Learned estimates of DFT results for materials that may not exist (not calculations).

[ML-r²SCAN+rVV10] BeF₂(101̄1)/Li₂O(111) interface: interface dipole (ID) = 1.81 eV